# Surrogate-model predictions for possibly hypothetical materials

amorphous B15P4C81 (at.%) | ML-r2SCAN meta-GGA (remark: a learned potential made the glass) | density 4.46 g/cm³
amorphous In9Ge26Sb28Te37 (at.%) | ML-r²SCAN+rVV10 (remark: a learned potential made the glass) | density 5.82 g/cm³